Properties predicted by machine learning for real and hypothetical materials (not calculations).

compound	space group	case	functional	remark	result
Sn0.83As0.17 metallic glass	-	-	ML-r²SCAN+rVV10	a learned potential made the glass	dens. 6.0 g/cc
amorphous SiO2/HfO2 interface modified by an oxide layer of 75 at.% Ba and 25 at.% V on a cation basis	-	-	ML-DFT (r2SCAN)	a learned potential made the glass; this method failed a lab check; the HfO2 is largely crystalline	ΔVt -1.14 V
trisilicon tetranitride	P31c, #159	Ag on the Si site	an ML model of the study of a defect (r²SCAN, against HSE06's band edges, with one trapped carrier's self-interaction removed)	further charges may be stable	E_f(defect) at E_F = (E_V + E_C)/2 for the most favorable chemical potentials 5.3 eV
Al3GaN4	Cm, #8	migration of the N vacancy, ion charge: -3, path: the easiest	ML-r²SCAN on a learned potential's paths	-	activation barrier for hopping 3.0 eV